ML-DFT-r2SCAN predicts that Ga5Si in P2_1/m, no. 11 has an Im ε_inter at ħω = 0.75 eV of 54.